Surrogate-model predictions

{"formula": "m-HfO2", "case": "B_Hf-V_O complex", "xc": "estimated HSE06", "binding energy (positive if they attract) (between neutral defects) [eV]": 4.14}